{"formula": "Y₅Ir₂Sb", "sg": "I4/mcm, tetragonal", "xc": "ML-r2SCAN", "bulk elastic modulus [GPa]": 74}
{"formula": "KNO₃", "sg": "R3m, rhombohedral", "xc": "ML-r2SCANh", "clamped-ion dielectric permittivity ε(∞)": 2.11}
{"formula": "Au₅Ir₃", "sg": "Cmmm, orthorhombic", "xc": "ML-r2SCAN", "ρ(300 K) [micro-ohm cm]": 17.8}
{"formula": "amorphous Fe18Ba55Ag27", "xc": "ML-r2SCAN+rVV10", "remark": "a learned potential made the glass", "per-atom formation energy [eV/atom]": -0.04}